hexagonal OsNd6Sb2 in P-62m, #189, (10-12)-oriented surface / ML-r2SCAN / surface energy 0.87 J/m²
amorphous Sc4Te79As17 / ML-r²SCAN+rVV10 (remark: a learned potential made the glass) / Young's modulus 19.7 GPa
Gd2MoO6 in I-42m, interstitial H / an ML model of the study of a defect (r²SCAN, against HSE06's band edges) (remark: further charges may be stable) / defect's formation energy in mid-gap, under the growth that favours it 0.47 eV
ScW5N5 in C2/m / ML-r2SCAN / phonon-limited resistivity at 300 K 52 μΩ cm
78.4WO3·10.5In2O3·6.4Ga2O3·4.7ZrO2 glass / ML-r²SCAN+rVV10 (remark: a learned potential made the glass) / density 5.61 g/cm³
trigonal RuLiKCl6 in P-31c, #163 / ML-HSE06 / predicted band gap 1.66 eV
hexagonal beryllium oxide in P63mc, #186, N_{O} center, under the most favorable growth conditions for the defect / ML-r²SCAN with HSE06 band edges (remark: further charges may be stable) / formation energy with Fermi level in mid gap 0.53 eV
triclinic ordered Ga0.25Al1.75Te4O11 in P1, #1 / ML-r2SCAN / electron effective mass 3.3 electron masses